ML estimates for materials that may not exist.

BaCa$_2$MgP (P-3m1, #164) by ML-DFT (r2SCAN) -> ρ$_{0λ}$ along the best axis 36.2 ×10⁻¹⁶ Ω m²
Ag$_9$Au$_2$Pd (P4/mmm, #123) by ML-DFT (r2SCAN) -> ρ$_{0λ}$ along the best axis 11.2 ×10⁻¹⁶ Ω m²